# Neural-network predictions for known or invented materials (not simulated directly)

ML-r2SCAN run on LuFe2SiC(150) surface in Cmcm, #63 finished: surface energy γ = 2.11 J m⁻²
ML-r2SCAN run on SrYGaS4 in Cm, #8 finished: conduction-band effective mass = 0.54 m₀